Predictions of a model fitted to DFT (not calculations).

Formula	Symmetry	Theory	Lowest plasmon [eV]
La2As2Sn	P4/mbm	ML-r2SCAN	14